ML-DFT (r2SCAN) predicts that Ca3ZnSi2 (P-4m2, no. 115) has a volume of 25.5 Å³ per atom.
ML-DFT (r2SCAN) predicts that AgCdGaTe3 (C2/c) has a mean longitudinal polar phonon of 18.4 meV.
ML-HSE06 + spin-orbit coupling predicts that the AlGaSb (Al fraction 0.9375)/AlGaSb (Al fraction 0.5) interface on GaSb(001) has an estimated first layer's gap of 1.42 eV.
ML-DFT (r2SCAN) predicts that Sr2LaNi4Ga2 (C2/m) has an elastic constant (C11) of 95 GPa.
ML-r2SCAN and HSE06 gives ZnNi3Sb2F8 (C222_1, no. 20) a largest longitudinal d of 3.0 pC/N.
ML-DFT (r2SCAN) predicts that CdSe2O5 (C2/c, no. 15) has an elastic constant (C66) of 14.1 GPa.
ML-r2SCAN+rVV10 predicts that AgZnGaSe3 (Cm) (at 300 K) has a lattice thermal conductivity in 100 nm grains of 1.28 W/(m K).
ML-DFT (r2SCAN) gives Li2PdC2 (P-3m1, no. 164) (at 300 kelvin) a median free path (heat carriers) of 31.8 nm.